Estimated by a model fitted to DFT

Crystal	Symmetry	Case	Functional	Remark	Result
wurtzite AlN	P63mc	one Zn atom in place of a host Al atom and interstitial Cr side by side	surrogate HSE06	shallow levels aren't counted	thermodynamic charge transition level (+3/+2) from the valence band 0.07 eV
anatase TiO2	-	Sr in place of one Ti atom paired with a H atom at an interstitial site	ML-estimated HSE06	-	Fermi-level-dependent binding energy at mid-gap 0.24 eV